Surrogate-model predictions

monoclinic HfO2 (P21/c), nearest-neighbor pair of an extra, interstitial Ni atom and an In atom occupying a Hf site by estimated HSE06 -> binding energy (Fermi level at the host's own trapped hole's level) 0.42 eV
4H-SiC, Cl_Si substitution paired with a P_Si substitution by ML-estimated HSE06 -> binding energy (positive if they attract) (Cl_Si(0) + P_Si(+1) → Cl_Si–P_Si(+1)) 0.48 eV
silicon, interstitial Cl next to interstitial Li by ML-predicted HSE06 -> fixed-charge binding energy (q = +1) 0.36 eV
wurtzite GaN, Cd replacing a Ga atom paired with substitutional Hf on the Ga sublattice by ML-estimated HSE06 -> binding energy (positive if they attract) (Cd_Ga(-1) + Hf_Ga(+1) → Cd_Ga–Hf_Ga(0)) 0.56 eV
theta-Al2O3 (C2/m), Mo at an Al site beside Ge at an Al site by ML-predicted HSE06 -> binding energy (positive if they attract) (Fermi level at the valence band's top) -1.61 eV
α-quartz SiO2, first-neighbour pair formed by Cu at an interstitial site and the Y-on-Si substitution by ML-HSE06 -> binding energy (positive if they attract) (between neutral defects) 6.18 eV